Approximate values: calculated results with some random noise added.

The entry for O<sub>Se</sub>-Nb<sub>W</sub> in 2H-WSe<sub>2</sub> (P6<sub>3</sub>/mmc) records the approximate HSE06 binding energy (positive if they attract) (between neutral defects) as 0.5 eV.
The approximate HSE06 binding energy (positive if they attract) (between neutral defects) for N<sub>i</sub>-Sc<sub>Ga</sub> in wurtzite GaN is 0.78 eV.
For H<sub>i</sub>-V<sub>Ga</sub> in zinc-blende GaP (remark: v_Ga can rearrange into a lower defect), the binding energy (positive if they attract) (between neutral defects) at the approximate HSE06 level of theory is about 3.42 eV.
We consider La on Hf's site next to La on Hf's site in HfSiO4 (I41/amd), for which the approximate HSE06 binding energy (positive if they attract) (between neutral defects) is about -0.2 eV.
This section concerns V<sub>Ga</sub>-Si<sub>Ga</sub> in monoclinic InGaZnO<sub>4</sub> (P2/m, modeled as an ordered alloy) (remark: Si_Ga–v_Ga can rearrange into a lower defect; the host may rearrange around v_Ga(0); v_Ga can rearrange into a lower defect), whose binding energy (positive if they attract) (between neutral defects) in approximate HSE06 is 1.64 eV.
The binding energy (positive if they attract) (between neutral defects) obtained with approximate HSE06 for Si<sub>Ge</sub>-Sb<sub>Ge</sub> in rutile GeO<sub>2</sub> (P4<sub>2</sub>/mnm) is about 0.54 eV.
If approximate HSE06 is used for F<sub>O</sub>-Al<sub>Sc</sub> in cubic Sc<sub>2</sub>O<sub>3</sub> (Ia-3), the resulting binding energy (positive if they attract) (between neutral defects) is 0.52 eV.
For V<sub>Ga</sub>-Te<sub>As</sub> in CuAu-type In<sub>0.5</sub>Ga<sub>0.5</sub>As (modeled as an ordered alloy) (remark: v_Ga can rearrange into a lower defect), the binding energy (positive if they attract) (between neutral defects) expected from approximate HSE06 is about 1.3 eV.
This section concerns H<sub>i</sub>-Ca<sub>Al</sub> in 2H-AlN, whose binding energy (positive if they attract) (between neutral defects) in approximate HSE06 is about 4.51 eV.
For reference, the approximate HSE06 binding energy (positive if they attract) (between neutral defects) for P<sub>C</sub>-N<sub>C</sub> in diamond (C) is 2.51 eV.
In the case of H<sub>i</sub>-Be<sub>Ga</sub> in CuAu-I ordered In<sub>0.5</sub>Ga<sub>0.5</sub>As (P-4m2, modeled as an ordered alloy), the binding energy (positive if they attract) (between neutral defects) from approximate HSE06 is 1.5 eV.
This section concerns C<sub>Si</sub>-C<sub>N</sub> in β-Si<sub>3</sub>N<sub>4</sub> (P6<sub>3</sub>/m), whose binding energy (positive if they attract) (between neutral defects) in approximate HSE06 is about 0.74 eV.
The approximate HSE06 result for the binding energy (positive if they attract) (between neutral defects) of F<sub>i</sub>-P<sub>Si</sub> in zinc-blende Si<sub>0.5</sub>Ge<sub>0.5</sub> (modeled as an ordered alloy) (remark: P_Si(+1) can rearrange into a lower defect; F_i can rearrange into a lower defect) is 1.57 eV.
The short answer is that the approximate HSE06 binding energy (positive if they attract) (between neutral defects) for Zr<sub>Hf</sub>-Sr<sub>Hf</sub> in polar orthorhombic HfO<sub>2</sub> (Pca2<sub>1</sub>) is -0.40 eV.
The binding energy (positive if they attract) (between neutral defects) obtained with approximate HSE06 for Ge<sub>Zr</sub>-Ca<sub>Zr</sub> in monoclinic ZrO<sub>2</sub> (P2<sub>1</sub>/c) (remark: the host may rearrange around Ca_Zr–Ge_Zr(0); the host may rearrange around Ca_Zr(0)) is about 0.96 eV.
Checked the approximate HSE06 binding energy (positive if they attract) (between neutral defects) for H<sub>i</sub>-C<sub>Si</sub> in beta-SiC and got 2.3 eV.
What does approximate HSE06 give for the binding energy (positive if they attract) (between neutral defects) of V<sub>La</sub>-Si<sub>La</sub> in hexagonal La<sub>2</sub>O<sub>3</sub> (P-3m1) (remark: the host may rearrange around Si_La–v_La(0); Si_La–v_La can rearrange into a lower defect; the host may rearrange around v_La(0))? about 4.0 eV.
